crystal	symmetry	case	functional	result
Sc6Rh5Al7	P6_3/mcm, no. 193	-	ML-r²SCAN	reflectance (dip in reflectance) 45.5 %
K3B6O10Br	Pca21	-	ML-HSE06	estimated least direct gap 6.55 eV
MgTcF6	R-3	-	ML-r²SCAN	hole mass (in the ab plane) 14.2 m_e
Cu3Ge (001)/Hf (10-10)	-	-	ML-r²SCAN+rVV10	contact potential 0.69 eV
Na5BiS4	Pmmn, no. 59	-	ML-r²SCAN	estimated band gap with spin-orbit coupling 1.96 eV
LaAgF4	P3, no. 143	-	ML-DD-r²SCANH with spin-orbit coupling	excess of the least direct gap over the band gap by DD-r2SCANH 0.021 eV
NaGdMnTiO6	P2_1/c, no. 14	T = 300 K	ML-r²SCAN	four phonon percent of heat carrying phonons scattering 9.6
Cs3NaTl2Mo3O12	P2_1, no. 4	-	ML-r²SCAN+rVV10	Poisson ratio 0.315
HfVRhO6	I41/a	-	ML-r²SCAN+U	estimated least direct gap 1.06 eV
AlGa3N4 (010) [wurtzite (11-20)]/SbI3 (10-11)	-	-	ML-r²SCAN+rVV10	interface dipole 0.05 eV
Mg2ZnAsN	P3m1, no. 156	-	ML-r²SCAN	isochoric specific heat at 298 K 0.534 J/(g K)
SnAsO4	Cmmm, no. 65	-	ML-r²SCAN+U	elastic constant (C13) 130 GPa